Calculated results with some random noise added

1. anatase TiO2 [I41/amd], yttrium replacing a titanium atom next to yttrium on the titanium site: approximate HSE06 (remark: the host may rearrange around Y_Ti–Y_Ti(+1)) +1/0 level below the conduction band minimum 2.41 eV
2. monoclinic HfO2, S_O substitution next to W on the Hf site: approximate HSE06 (remark: a level of S_O–W_Hf may be missing) ε(+2/+1) measured down from the conduction band edge 3.1 eV
3. baddeleyite (ZrO2), V_O vacancy: approximate HSE06 E_C − ε(+2/+1) 1.2 eV